Neural-network predictions for known or invented materials (not calculations)

Within ML-DFT-r2SCAN, CsSrB3P2H13 in P-1 is found to have a CB1–CB2 separation of 0.28 eV.